## β-Al0.75In0.5Ga0.75O3/β-Al1.25Ga0.75O3 on β-Al0.75In0.5Ga0.75O3(010)
an ML model of a dielectric-dependent hybrid+SOC results
remark: this method failed a lab check
VBM of β-Al0.75In0.5Ga0.75O3 relative to β-Al1.25Ga0.75O3: 0.07 eV

## amorphous Co89Zr11 oxide
ML-r2SCAN+rVV10 results
remark: a learned potential made the glass
density: 5.69 g/cm3

## bilayer MoO3
ML-r2SCAN+rVV10 results
remark: this method failed a lab check
energy per unit area required to separate the layers: 0.381 J/m2

## V5Si3/AlAs (001) Schottky contact
ML-r2SCAN results
interfacial energy: 1.72 J/m2

## Ba4SiP4 in P-421c
ML-r2SCAN results
static dielectric constant: 18.3

## trigonal CaRa2Se3 in P-3m1, Se interstitial
ML-r2SCAN+rVV10 with HSE06 band edges results
remark: further charges may be stable
(0/1+) level relative to the valence band maximum: 0.38 eV

## P6222 CrSi2(10-10) on F-43m AlSb(110)
ML-r2SCAN+rVV10 with HSE06 band edges results
VBM of CrSi2 relative to AlSb: 0.28 eV

## Si-B-O-N glass (cation ratio Si:B = 67:33, N/(N+O) = 0.33)
ML-r2SCAN+rVV10 results
remark: a learned potential made the glass
energy of formation from the elements: -2.14 eV per atom